Approximate values: calculated results with some random noise added.

Based on approximate r²SCAN, the barrier to long-range migration in three dimensions for migration of the Ti_{Ta}–V_{Ta} pair in rock-salt TaC (Fm-3m) (remark: The lowest form has the vacancy as far from the guest as the definition allows, so they may repel, and be kept together only by the definition) is estimated at about 5.69 eV.
System: Co_{i} migration in zinc-blende ZnTe (F-43m, +1 charge state, unpaired electrons: 2) (remark: The search reached its limit of time before it had tried every likely hop, so a lower path is likelier than usual); functional: approximate HSE; barrier to long-range migration in three dimensions: about 0.1 eV.
If approximate HSE is used for the complex formed by a H interstitial defect and a Si-on-As substitution (H_{i}–Si_{As}) in zinc-blende GaAs, the resulting E_bind (positive = bound) for neutral defects is about 2.31 eV.
Our approximate HSE estimate of the valence-band offset (GaP minus Si) for the heterojunction formed by GaP on (001)-oriented Si is -0.68 eV.
Evaluating the valence-band offset (In0.8125Al0.1875As0.6875P0.3125 minus InP) for the junction between In0.8125Al0.1875As0.6875P0.3125 and indium phosphide, strained to InP (001) with approximate HSE06+SOC gives about 0.50 eV.
The segregation energy E_seg from the GaAs interior for boron sitting on aluminum or gallium sites where the AlAs layer meets the underlying GaAs(001) (1.56×10¹⁴ per cm²), according to approximate r²SCAN, is -0.09 eV.
For the impurity energy at the interface relative to the Si interior of substitutional Sb on Ge or Si sites at the Ge/Si(001) interface (1.69×10¹⁴ per cm²), approximate r²SCAN yields 0.04 eV.
For the Si0.5Ge0.5/Si(111) heterostructure with an interfacial Ge or Si atom replaced by Mg (1.95×10¹⁴ per cm²) (remark: the alloy is an ordered stand-in), the energy of the Si-site substitutional defect in the first atomic layer on the Si0.5Ge0.5 side, relative to the primary interface site expected from approximate HSE is 0.00 eV.
The (+1/-1) transition level above the valence band that approximate HSE assigns to Ge on Al's site next to Ti on Al's site in α-Al2O3 (R-3c) is 5.76 eV.
Next is Pb_Ge at the GaAs/Ge(001) heterointerface (0.78×10¹⁴ per cm²), where approximate r²SCAN puts the impurity energy at the interface relative to the Ge interior at -0.20 eV.
The approximate r2SCAN+rVV10 functional places the work of separation (WoS) for ZrPtGe(001) grown on Pd2B(110) at about 3.20 J/m2.
For Pm-3m MgAg(110) on P63/m Si3N4(10-10) (remark: this method failed a lab check: work of separation), we find the approximate r2SCAN+rVV10 work of separation (WoS) to be 1.84 J/m2.
Within the approximate r2SCAN+rVV10 approximation, the work of separation (WoS) for pentamolybdenum trisilicide (100) grown on zinc thioaluminate (100) (remark: this method failed a lab check: work of separation) takes the value about 2.3 J/m2.
Q: What is the approximate r²SCAN energy of vacancy formation for migration of the Mo_{Rh}–V_{Rh} pair in fcc Rh (Fm-3m)? A: about 2.1 eV.
We consider the junction between AlAsP (P fraction 0.375) and germanium, strained to Ge (110), for which the approximate HSE06+SOC valence-band offset (AlAs0.625P0.375 minus Ge) is about -1.43 eV.
Approximate HSE E_bind (positive = bound) for S_{O}[+2] + F_{i}[-1] ⇌ (S_{O}–F_{i})[+1] for S on O's site next to interstitial F in monoclinic HfO2 (P21/c) (remark: S_O–F_i can rearrange into a lower defect; F_i can rearrange into a lower defect): about 2.02 eV.
Approximate r²SCAN puts the energy of vacancy formation for migration of the Al_{W}–V_{W} pair in bcc W (Im-3m) at about 4.0 eV.
